Estimates, from a fitted model

For each compound: ML-estimated Debye temperature θ_D [K]; ML-estimated atomic volume [Å³]; ML-estimated melting point [K]
V₀.₆₁Ta₀.₃₉ | 290, 15.53, 2271
La5AgIn3 | 170, 31.0, 1229
Re2As | 380, 14.84, 2113
Zr₂AlSn₀.₁₇N₀.₈₃ | 470, 16.68, 2178
Li₃VFeCO₁₀ | 440, 11.77, 770
SBi (P63/mmc) | 160, 26.7, 932
Rh₆Mo₆C | 440, 13.76, 1893
LiCuN₂ | 400, 10.45, 840
YMnCu₄ (F-43m) | 310, 15.11, 1229
Al₀.₇₄Ga₀.₂₆P | 500, 20.4, 2030
Ni₆W₆N | 410, 12.38, 1936
CrOI (Pmmn) | 240, 20.4, 1382
Ce₂Ti₂Sb₂OF₂ | 250, 19.21, 1761
Be13Sn | 890, 9.24, 1683
TmPdSn₃ | 210, 22.9, 1173
Sr₄HoSbO | 230, 30.9, 1519
TlP | 200, 26.1, 807
Co₁.₂₅Si₀.₀₅Ge₀.₉₅ | 410, 12.69, 1259
Na₂Pt₃S₄ | 180, 20.1, 1126
Eu₅Al₄Bi₅ | 170, 30.5, 1280
NbBe₃ (R-3m) | 720, 10.49, 2085
Co₂Ge₄CN₆ | 510, 12.64, 1415
Sm₀.₂₅Pr₀.₇₅Bi | 180, 33.2, 1980
Sc2CeNiPd3Si4 | 340, 16.58, 1628